Estimated by a model fitted to DFT

formula, symmetry, system, method, pairing energy (energy released on pairing) for neutral pair from neutral constituents [eV]
orthorhombic hafnium(IV) oxide, "Pca21, No. 29", Ag_Hf–Y_Hf, estimated hybrid DFT (HSE06), 0.74